Estimates for ideal, clean interfaces

{"formula": "film of FePt (101) [P4/mmm] on SrMg₂N₂ (0001) [P3̄m1]", "xc": "ML-estimated r2SCAN+rVV10", "remark": "this method failed a lab check: work of separation", "ideal work of separation (W_sep) [J/m^2]": 1.53}
{"formula": "film of MgSiN₂ (010) [Pna2₁] on HfZrO₄ (001) [P2₁] [ferroelectric hafnia (100)]", "xc": "ML-estimated r2SCAN+rVV10", "ideal work of separation (W_sep) [J/m^2]": 3.09}
{"formula": "film of NiWO₄ (120) [P2/c] on Bi₂O₂Se (112) [I4/mmm]", "xc": "ML-estimated r2SCAN+rVV10", "ideal work of separation (W_sep) [J/m^2]": 0.79}
{"formula": "film of La₂O₂S (0001) [P3̄m1] on TbAsO₄ (100) [I4₁/amd]", "xc": "ML-estimated r2SCAN+rVV10", "ideal work of separation (W_sep) [J/m^2]": 1.03}
{"formula": "film of TiAl₃ (001) [I4/mmm] on Pd₂₀Te₇ (011̄2) [R3̄]", "xc": "ML-estimated r2SCAN+rVV10", "ideal work of separation (W_sep) [J/m^2]": 3.68}
{"formula": "film of MoN (101̄1) [P6₃mc] on Ni₂Ge (101) [Pnma]", "xc": "ML-estimated r2SCAN+rVV10", "ideal work of separation (W_sep) [J/m^2]": 3.31}
{"formula": "Cd (0001)/NbSi₂ (112̄1) (C40 structure)", "xc": "ML-estimated r2SCAN+rVV10", "remark": "this method has passed no lab check, and failed one on pairs that react", "separation work [J/m^2]": 1.77}
{"formula": "film of TiSi (110) [Pnma] on CdP₂ (100) [Pna2₁]", "xc": "ML-estimated r2SCAN+rVV10", "remark": "this method failed a lab check: work of separation", "ideal work of separation (W_sep) [J/m^2]": 1.12}